Estimated by a model fitted to DFT

ML-estimated r²SCAN+rVV10 gives P-62m CaP(10-10) on Amm2 KNbO3(010) an ideal work of separation (W_sep) of 1.25 J/m².
ML-estimated r²SCAN+rVV10 gives the hexagonal PtSn(10-11)/tetragonal FePd(101) interface an ideal work of separation (W_sep) of 2.68 J/m².
ML-estimated r²SCAN+rVV10 predicts that the cubic CoSi(111)/hexagonal FeSn(0001) interface has an ideal work of separation (W_sep) of 3.59 J/m².
ML-estimated r²SCAN+rVV10 gives the hexagonal ZnO(11-20)/cubic CuCl(110) interface an ideal work of separation (W_sep) of 0.59 J/m².
ML-estimated r²SCAN+rVV10 gives the orthorhombic Cr3C2(100)/hexagonal RhTe(10-10) interface an ideal work of separation (W_sep) of 2.61 J/m².
ML-estimated r²SCAN+rVV10 predicts that P-6m2 MoP(10-10) on Fm-3m Pb(100) has an ideal work of separation (W_sep) of 1.28 J/m².
ML-estimated r²SCAN+rVV10 predicts that the orthorhombic TcP3(100)/6H SiC(0001)B interface has an ideal work of separation (W_sep) of 3.68 J/m².
ML-estimated r²SCAN+rVV10 gives the rhombohedral Ca2PI(0001)/cubic Si(111) interface an ideal work of separation (W_sep) of 0.63 J/m².
ML-estimated r²SCAN+rVV10 predicts that Pnma PtSi(100) on R-3m GaGeTe(0001) (remark: this method failed a lab check: work of separation) has an ideal work of separation (W_sep) of 0.42 J/m².
ML-estimated r²SCAN+rVV10 gives the cubic HfRu(110)/hexagonal Mo2GaC(0001) interface an ideal work of separation (W_sep) of 5.3 J/m².
ML-estimated r²SCAN+rVV10 predicts that P-3m1 Ag2F(10-10) on Pm-3m HoHg(100) has an ideal work of separation (W_sep) of 3.98 J/m².
ML-estimated r²SCAN+rVV10 predicts that the orthorhombic Pt2Ge3(100)/orthorhombic Nb2B3(010) interface has an ideal work of separation (W_sep) of 4.2 J/m².
ML-estimated r²SCAN+rVV10 predicts that the orthorhombic MoGe2(001)/tetragonal TiAl(101) interface has an ideal work of separation (W_sep) of 3.4 J/m².
ML-estimated r²SCAN+rVV10 predicts that the cubic Co2MnSi(110)/tetragonal MoO2(100) interface has an ideal work of separation (W_sep) of 1.65 J/m².
ML-estimated r²SCAN+rVV10 gives the cubic InSb(110)/orthorhombic BaCu2Se2(100) interface an ideal work of separation (W_sep) of 0.73 J/m².
ML-estimated r²SCAN+rVV10 predicts that the cubic TbHg(111)/tetragonal Mo3B2(100) interface has an ideal work of separation (W_sep) of 3.49 J/m².